At the ML-r²SCAN with HSE06 band edges level, antisite Al on the Pb sublattice in Sr2Al6Si2Pb3O21 (P2_1, monoclinic) (at the allowed chemical potentials that minimize its formation energy) (remark: further charges may be stable) shows a formation energy with the Fermi level at midgap of 1.64 eV.
At the ML model of a learned potential level, amorphous Ge14Si5S63Te18 shows a density ρ of 2.98 g/cc.
At the ML-r²SCAN+rVV10 level, Nb2C(01−12) (anti-CdI2 type) covered by Ir(111) (remark: this method failed a lab check) shows a work of separation of 4.49 J m-2.
According to ML-DFT (r2SCAN), Be8Fe2Co3Ir3 (P4/mmm, tetragonal) has a predicted energy gap of 0.00 eV.
According to ML-r²SCAN+rVV10 on a learned potential's paths, S vacancy migration in Nb2S (P4/nmm, tetragonal) (path: the easiest) has a migration barrier of 1.91 eV.
At the ML-r²SCAN+rVV10 with HSE06 band edges level, F on S's site in ZnMnS2 (R3m) (remark: further charges may be stable) shows an acceptor ionization energy (0/−1) of 2.43 eV.
According to ML-DFT (r2SCAN), the (20-1) surface of Ac2Sc3O7 (C2/m, monoclinic) has a WF of 3.06 eV.
At the ML-DFT (r2SCAN) level, La4GeBi3Te6 (F-43m, cubic) shows a formation energy per atom of -1.22 eV atom⁻¹.
According to ML-DFT (r2SCAN), the (111) surface of C5H4O3 (P2_1/c, monoclinic) has an ionisation energy of 6.24 eV.
At the ML-r²SCAN+rVV10 with HSE06 band edges level, Cr(110) on SiC(10−10) (4H structure) shows an n-SBH of 1.51 eV.
According to ML-DFT (r2SCAN), Ca5La (P4/mmm, tetragonal) has a Drude plasma energy ħΩ_p of 2.26 eV.
At the ML-r²SCAN+rVV10 level, ScSe2 (P2_1/c, monoclinic) shows an effective mass of electrons of 0.47 m₀.